# Machine-learning estimates (not simulated directly)

[ML-r2SCAN+rVV10] S6SiW2 (P-4): modulus of elasticity in shear = 27.5 GPa
[ML-r2SCAN with HSE06 band edges] Ir2Si on O-terminated diamond(111) (remark: this method failed a lab check): n-SBH = 3.44 eV
[ML-r2SCAN+rVV10] 1T'-MoTe2(001) deposited on titanium dioxide (100) (P4_2/mnm) (remark: this method failed a lab check): work of separation = 0.28 J/m^2
[ML-r²SCAN] C3GaNi12 (P4/mmm): plasma frequency ωp = 2.21 eV
[ML-r²SCAN] Ga2LaY (P4/mmm), (102) slab: work function φ = 3.25 eV
[ML-HSE] NiRuSb4 (P2/m): estimated bandgap energy = 0.00 eV
[ML-r2SCAN on a learned potential's paths] Mn(O2)2 (P2/m), O migration by the vacancy mechanism, path: the easiest: migration energy barrier = 0.81 eV
[ML-r2SCAN+rVV10] cerium(001) on lithium niobate (11−20) (remark: this method failed a lab check): work of separation = 2.23 J/m^2